Output of a DFT surrogate for materials that may not exist (not first-principles results).

Task: estimate the ML-r2SCAN+rVV10 on a learned potential's paths result for vacancy-mediated Zr self-diffusion in ZrSb2O7 in C2/c, no. 15 (ion charge: 3, path: the easiest).
Answer: Em 3.19 eV

Task: estimate the ML-r2SCAN+rVV10 on a learned potential's paths result for Cu migration by the interstitial mechanism in Cu2InAlTe4 in I-42m (charge: 1, path: the easiest).
Answer: Em 0.15 eV

Q: What does ML-r2SCAN+U on a learned potential's paths give for vacancy-mediated Sr self-diffusion in Sr2FeNbO6 in P21/c, no. 14 (ion charge: 2, path: the easiest)?
A: The Em is 3.47 eV.

Q: What does ML-r2SCAN on a learned potential's paths give for Na migration by the interstitial mechanism in Na2Zr2TeO8 in P21/c (charge: 1, path: the easiest)?
A: The Em is 0.47 eV.

Task: estimate the ML-HSE06 on a learned potential's paths result for vacancy-mediated S self-diffusion in MnS in Fm-3m, no. 225 (ion charge: -2, path: the easiest).
Answer: Em 1.52 eV

Q: What does ML-r2SCAN on a learned potential's paths give for vacancy-mediated La self-diffusion in LaGaO3 in Pnma, no. 62 (ion charge: 2, path: the easiest)?
A: The Em is 3.61 eV.

Q: What does ML-r2SCAN on a learned potential's paths give for Ca migration by the vacancy mechanism in CaCuO2 in Cmcm (charge: 2, path: the easiest)?
A: The Em is 1.15 eV.

Task: estimate the ML-r2SCAN on a learned potential's paths result for Zr migration by the vacancy mechanism in Zr in P6/mmm (path: the easiest).
Answer: Em 0.52 eV

Task: estimate the ML-HSE06 on a learned potential's paths result for vacancy-mediated Ac self-diffusion in Ac3Si6N11 in P4bm, no. 100 (ion charge: 2, path: the easiest).
Answer: Em 2.81 eV

Q: What does ML-r2SCAN on a learned potential's paths give for Si_i migration in Si in Fd-3m, no. 227 (path: the easiest)?
A: The Em is 0.40 eV.

Q: What does ML-r2SCAN+rVV10 on a learned potential's paths give for vacancy-mediated Cd self-diffusion in ZnCdRhSe4 in R3m, no. 160 (ion charge: 2, path: the easiest)?
A: The Em is 0.80 eV.

Task: estimate the ML-HSE06 on a learned potential's paths result for S migration by the interstitial mechanism in EuDyCuS3 in Pnma (path: the easiest).
Answer: Em 0.56 eV

Q: What does ML-r2SCAN on a learned potential's paths give for vacancy-mediated O self-diffusion in Ca6In2O in Fm-3m, no. 225 (path: the easiest)?
A: The Em is 2.92 eV.

Q: What does ML-r2SCAN on a learned potential's paths give for vacancy-mediated Ge self-diffusion in SnGe2O6 in Pbcn, no. 60 (ion charge: 3, path: the easiest)?
A: The Em is 2.25 eV.

Task: estimate the ML-HSE06 on a learned potential's paths result for vacancy-mediated Sr self-diffusion in SrLa2Pa2O9 in Cmc21, no. 36 (ion charge: 2, path: the easiest).
Answer: Em 2.49 eV

Task: estimate the ML-r2SCAN on a learned potential's paths result for F migration by the vacancy mechanism in Al6BiF24 in Pnma (charge: -1, path: the easiest).
Answer: Em 0.79 eV

Q: What does ML-r2SCAN on a learned potential's paths give for Mg_i migration in MgAl4SiP6 in P21, no. 4 (ion charge: 3, path: the easiest)?
A: The Em is 0.66 eV.

Task: estimate the ML-r2SCAN on a learned potential's paths result for C migration by the interstitial mechanism in Be2Ta2C3 in C2/m (path: the easiest).
Answer: Em 1.38 eV

Q: What does ML-r2SCAN on a learned potential's paths give for Ba migration by the vacancy mechanism in Ba2Pd2Al in Fdd2 (path: the easiest)?
A: The Em is 0.43 eV.

Task: estimate the ML-r2SCAN on a learned potential's paths result for Si_i migration in RaAl3Co3Si4 in Cmcm, no. 63 (path: the easiest).
Answer: Em 0.93 eV

Task: estimate the ML-HSE06 on a learned potential's paths result for Ba_i migration in BaNb2O6 in Pbam, no. 55 (ion charge: 2, path: the easiest).
Answer: Em 2.92 eV

Task: estimate the ML-r2SCAN on a learned potential's paths result for O_i migration in HgBeO2 in Pmc21, no. 26 (path: the easiest).
Answer: Em 0.82 eV

Q: What does ML-r2SCAN on a learned potential's paths give for vacancy-mediated O self-diffusion in BaTiO3 in P21/m, no. 11 (ion charge: -2, path: the easiest)?
A: The Em is 0.42 eV.

Q: What does ML-r2SCAN on a learned potential's paths give for In_i migration in CaIn3 in P63/mmc, no. 194 (path: the easiest)?
A: The Em is 0.05 eV.

Task: estimate the ML-HSE06 on a learned potential's paths result for vacancy-mediated Pb self-diffusion in Pb6Sb2O13 in Imm2, no. 44 (ion charge: 3, path: the easiest).
Answer: Em 1.78 eV

Q: What does ML-r2SCAN on a learned potential's paths give for vacancy-mediated Ge self-diffusion in Ho2GeSi in Amm2, no. 38 (path: the easiest)?
A: The Em is 1.04 eV.

Task: estimate the ML-r2SCAN on a learned potential's paths result for Cd_i migration in CdO in P63mc, no. 186 (ion charge: 2, path: the easiest).
Answer: Em 0.23 eV

Q: What does ML-HSE06 on a learned potential's paths give for vacancy-mediated Cd self-diffusion in CdTiP2 in I-42d, no. 122 (ion charge: 2, path: the easiest)?
A: The Em is 0.71 eV.

Task: estimate the ML-r2SCAN on a learned potential's paths result for Zn_i migration in Ni3ZnC in P-3, no. 147 (path: the easiest).
Answer: Em 0.48 eV

Task: estimate the ML-HSE06 on a learned potential's paths result for vacancy-mediated O self-diffusion in Sn3O4 in P21/c, no. 14 (ion charge: -2, path: the easiest).
Answer: Em 0.78 eV

Task: estimate the ML-r2SCAN on a learned potential's paths result for P_i migration in Bi2PRu2O in P-3m1, no. 164 (path: the easiest).
Answer: Em 0.99 eV

Task: estimate the ML-HSE06 on a learned potential's paths result for vacancy-mediated Ca self-diffusion in CaNb2S4 in Pbcm, no. 57 (ion charge: 1, path: the easiest).
Answer: Em 0.76 eV